Estimates for ideal, clean interfaces

ML-r²SCAN+rVV10 gives cubic K2O (111) on top of rhombohedral BaTiO3 (11-20) a W_sep of 0.38 J m-2.
ML-r²SCAN+rVV10 gives Cmcm BaZnOS(010) on Pnma Sb2Se3(100) a W_sep of 0.33 J m-2.
ML-r²SCAN+rVV10 gives hcp Os (0001) on top of trigonal TiTe2 (0001) a W_sep of 1.7 J m-2.
ML-r²SCAN+rVV10 predicts that trigonal Mg4Ta2O9 (0001) on top of zinc-blende ZnTe (111)A has a W_sep of 0.62 J m-2.
ML-r²SCAN+rVV10 gives hexagonal Cr2AlC (0001) on top of cubic AlP (111)A (remark: this method failed a lab check: work of separation) a W_sep of 3.2 J m-2.
ML-r²SCAN+rVV10 gives Cmcm TiSi2(010) on P21/m TiS3(101) (remark: this method failed a lab check: work of separation) a W_sep of 2.24 J m-2.
ML-r²SCAN+rVV10 gives Fm-3m TiN(100) on P63/m Nb3Se4(10-10) a W_sep of 1.34 J m-2.
ML-r²SCAN+rVV10 gives CoSi (001) (FeSi type) with a Pd (001) overlayer (remark: this method has passed no lab check, and failed one on pairs that react) a W_sep of 3.87 J m-2.